ML estimates for known or invented materials (not calculations).

monoclinic VSrRbS₄ [P2₁/m] / ML-r2SCAN+rVV10 / cell volume per atom 26.9 A^3/atom
NaF(100)/cubic CdSe(100) junction / ML-r2SCAN+rVV10 with HSE06 band edges / conduction band discontinuity ΔEc (positive if higher in NaF) 3.61 eV